Surrogate-model predictions

ML-r²SCAN+rVV10 run on R3m NiS(11-20) on I4/mmm Pt2Si(112) finished: work of separation = 1.67 J/m²
ML-r²SCAN+rVV10 run on P4/mbm Nb3B2(110) on I4/mcm Zr2Si(101) finished: work of separation = 4.47 J/m²
ML-r²SCAN+rVV10 run on Os(0001)/ScPt3(100) junction finished: work of separation = 4.61 J/m²
ML-r²SCAN+rVV10 run on TiAl3(001)/NdRhO3(001) junction (remark: this method failed a lab check: work of separation) finished: work of separation = 4.2 J/m²